According to ML-r2SCAN+U and HSE06, ordered Ba0.25Sr1.75Mn2O5 (Pnn2) has a low-frequency dielectric constant of 16.6.

At the ML-r2SCAN+rVV10 level, the (021) facet of Sr10As2Se7 (P-1) shows a surface energy γ of 0.60 J/m^2.